Estimated by a model fitted to DFT

| crystal | theory | remark | work of separation [J/m²] |
|---|---|---|---|
| I4/mmm TiAl<sub>3</sub>(101) on Fm-3m LaBi(100) | estimated r2SCAN+rVV10 | - | 1.5 |
| Im-3m Nb(111) on Pm-3m ZrRu(100) | estimated r2SCAN+rVV10 | - | 5.1 |
| Pmmn Ag<sub>3</sub>Sn(001) on P6<sub>3</sub>/mmc Ru<sub>2</sub>B<sub>3</sub>(10-12) | estimated r2SCAN+rVV10 | - | 2.7 |
| Fm-3m Ir(111) on Pbcn V2C(110) | estimated r2SCAN+rVV10 | - | 6 |
| Fm-3m Cu(111) on Fm-3m Li<sub>2</sub>Te(111) | estimated r2SCAN+rVV10 | this method failed a lab check: work of separation | 0.8 |
| P4/nmm CuMnAs(100) on Fm-3m ScS(100) | estimated r2SCAN+rVV10 | - | 1.3 |
| Fd-3m C(110) on R-3m KLaO<sub>2</sub>(10-14) | estimated r2SCAN+rVV10 | - | 0.6 |
| Fm-3m Pt(100) on P6<sub>3</sub>mc BeO(10-10) | estimated r2SCAN+rVV10 | this method failed a lab check: work of separation | 1.3 |
| I4/mcm Ta<sub>5</sub>Si<sub>3</sub>(101) on Pmmn Cu<sub>3</sub>Sn(100) | estimated r2SCAN+rVV10 | - | 3.1 |
| P4/mmm FePt(001) on Pm-3m ScRh<sub>3</sub>(100) | estimated r2SCAN+rVV10 | - | 6 |
| C2/m NbSb<sub>2</sub>(001) on I4/mmm TiAl<sub>3</sub>(101) | estimated r2SCAN+rVV10 | - | 2.9 |
| Fm-3m ErAs(100) on P-4m2 AlGaAs<sub>2</sub>(100) [zincblende (110)] | estimated r2SCAN+rVV10 | this method failed a lab check: work of separation | 0.8 |
| R-3m PdCoO<sub>2</sub>(01-12) on P6<sub>3</sub>/mmc PtSn(10-10) | estimated r2SCAN+rVV10 | - | 1.4 |
| Im-3m W(100) on Cmcm Hf<sub>3</sub>AlN(010) | estimated r2SCAN+rVV10 | - | 5.2 |
| Fm-3m RbH(110) on F-43m LuNiSb(110) | estimated r2SCAN+rVV10 | - | 1.3 |
| Cmcm ZrSi(010) on Fd-3m LaNi<sub>2</sub>(111) | estimated r2SCAN+rVV10 | - | 2.4 |